Estimated by a model fitted to DFT

According to ML-estimated r²SCAN+rVV10, R-3 MgPdF6(01-12)/Pnna SnWO4(010) has an ideal work of separation (W_sep) of 1.67 J/m^2.
At the ML-estimated r²SCAN+rVV10 level, Fm-3m TmN(100)/P4_2/mnm ZnSb2O6(100) shows an ideal work of separation (W_sep) of 1.39 J/m^2.
At the ML-estimated r²SCAN+rVV10 level, Pnna BiNbO4(100)/R-3c CaCO3(10-11) shows an ideal work of separation (W_sep) of 0.88 J/m^2.
According to ML-estimated r²SCAN+rVV10, Pm-3n Mo3Si(100)/Fm-3m MgS(100) (remark: this method failed a lab check: work of separation) has an ideal work of separation (W_sep) of 1.15 J/m^2.
At the ML-estimated r²SCAN+rVV10 level, Fm-3m Pb(100)/P6_222 NbSi2(10-10) shows an ideal work of separation (W_sep) of 1.73 J/m^2.
According to ML-estimated r²SCAN+rVV10, F-43m BeTe(111)B/R-3m Sr2NI(0001) has an ideal work of separation (W_sep) of 0.17 J/m^2.
At the ML-estimated r²SCAN+rVV10 level, Zr(0001) on ZrSi(111) (FeB structure) (remark: this method has passed no lab check, and failed one on pairs that react) shows a separation work of 3.4 J/m^2.
According to ML-estimated r²SCAN+rVV10, P4/nmm Bi2OS2(001) on P-43m Cu3TaTe4(100) has an ideal work of separation (W_sep) of 0.54 J/m^2.